Estimates, from a fitted model

For each compound: ML-estimated energy gap [eV]; ML-estimated coefficient of thermal conductivity [W m⁻¹ K⁻¹]; ML-estimated melting temperature T_m [K]
KGaS2 | 3.65 2.77 1174
InGeSe3 | 1.64 1.47 1024
CuAl0.9In0.1Se2 | 2.43 2.42 1381
LiNb0.33Ta0.67O3 | 4.08 3.47 1657
Ca3Ni0.02Cu1.98Cl2O4 | 1.41 3.98 1414
AsHTe3Cl10 | 2.36 0.71 391
Na3Tm4As5O20 | 5.05 2.56 1566
Mg0.46Sr0.54O | 5.73 5.1 2185